Machine-learning estimates, not calculations

Compound  Functional  Remark  Result
aluminum fluoride (0001) with a MgAu(111) overlayer  estimated r2SCAN+rVV10  this method failed a lab check: work of separation  work per unit area to separate the interface into two free surfaces 1.23 J m⁻²
beryllium oxide (10-10) with a scandium monosilicide (010) overlayer  estimated r2SCAN+rVV10  this method failed a lab check: work of separation  work per unit area to separate the interface into two free surfaces 0.84 J m⁻²
I4/mmm SrGa4(101) on Fm-3m Rh(110)  estimated r2SCAN+rVV10  -  work per unit area to separate the interface into two free surfaces 3.83 J m⁻²
indium arsenide (100) with a cuprous ferrite (01-12) overlayer  estimated r2SCAN+rVV10  -  work per unit area to separate the interface into two free surfaces 0.91 J m⁻²
ScNi2(111) with a cobalt disilicide (111) overlayer  estimated r2SCAN+rVV10  -  work per unit area to separate the interface into two free surfaces 3.97 J m⁻²
boron suboxide (0001) with a dimolybdenum carbide (010) overlayer  estimated r2SCAN+rVV10  this method failed a lab check: work of separation  work per unit area to separate the interface into two free surfaces 4.57 J m⁻²
P42/mnm ZnF2(100) on Cc Cu2GeSe3(010)  estimated r2SCAN+rVV10  -  work per unit area to separate the interface into two free surfaces 0.39 J m⁻²
tantalum(110) with a lanthanum dihydride (110) overlayer  estimated r2SCAN+rVV10  -  work per unit area to separate the interface into two free surfaces 1.92 J m⁻²
LiAlSi(100) with a niobium disilicide (0001) overlayer  estimated r2SCAN+rVV10  this method failed a lab check: work of separation  work per unit area to separate the interface into two free surfaces 2.45 J m⁻²
R-3m PdCoO2(0001) on Pm-3m AuZn(100)  estimated r2SCAN+rVV10  -  work per unit area to separate the interface into two free surfaces 4.03 J m⁻²
Fm-3m Ag(110) on Pm-3m CuAu3(100)  estimated r2SCAN+rVV10  -  work per unit area to separate the interface into two free surfaces 2.61 J m⁻²
lead(001)/dinickel silicide (100) interface  estimated r2SCAN+rVV10  this method has passed no lab check, and failed one on pairs that react  reversible work per unit area to separate the interface into two free surfaces 1.88 J m⁻²
niobium(100) with a titanium monoxide (20-1) overlayer  estimated r2SCAN+rVV10  -  work per unit area to separate the interface into two free surfaces 2.92 J m⁻²
calcium hydride chloride (001) with a TiIr3(100) overlayer  estimated r2SCAN+rVV10  this method failed a lab check: work of separation  work per unit area to separate the interface into two free surfaces 0.89 J m⁻²
aluminum fluoride (10-11) with a Ta2Ni(110) overlayer  estimated r2SCAN+rVV10  this method failed a lab check: work of separation  work per unit area to separate the interface into two free surfaces 1.79 J m⁻²
Pm-3n Nb3Te(111) on Im-3m Mo(110)  estimated r2SCAN+rVV10  -  work per unit area to separate the interface into two free surfaces 4.05 J m⁻²